Machine-learning estimates for possibly hypothetical materials.

tetragonal AgGaS4Si (I-4) was studied in ML-DFT (r2SCAN), where its m_h* (ab plane) equals 2.06 m_0.

Within ML-DFT (r2SCAN), rhombohedral AuBrCs2O2 (R-3m) is found to have an average speed of sound of 1.36 km s⁻¹.